Approximate values: calculated results with some random noise added.

If you need the association energy (positive if bound) for EF = Ev + Eg/2 for C incorporated on the Si sublattice adjacent to a Si monovacancy in zinc-blende Si₀.₅Ge₀.₅ (#216, chemically ordered alloy) (remark: C_Si–v_Si can rearrange into a lower defect; C_Si(0) can rearrange into a lower defect), approximate HSE06 gives 0.10 eV.
Within approximate r2SCAN, the ΔE relative to the closest pair (lowest found, q = 0, d = 4.37 Å) for Ge incorporated on the Al sublattice adjacent to Zn incorporated on the Al sublattice in AlN (aluminum nitride) comes to 0.2 eV.
Here the association energy (positive if bound) for Hf_Al• + V_N′ → (Hf_Al-V_N)× for Hf incorporated on the Al sublattice adjacent to a N monovacancy in AlN (aluminum nitride) is given by approximate r2SCAN as 2.10 eV.
Checked the approximate dielectric-dependent hybrid with spin–orbit coupling CBM of the second layer relative to the first layer for the KTaₓNb₁₋ₓO₃ (x = 0.75)/BaₓSr₁₋ₓGeO₃ (x = 0.5) interface on a (001) SrTiO₃ substrate (remark: this method failed a lab check: barrier for electrons) and got about -1.77 eV.
If approximate r²SCAN+rVV10 with HSE06 band edges is used for the tetragonal Ba₂CaWO₆(110)/tetragonal AgAlSe₂(101) heterojunction, the resulting CBM of the film relative to the substrate is about -0.1 eV.
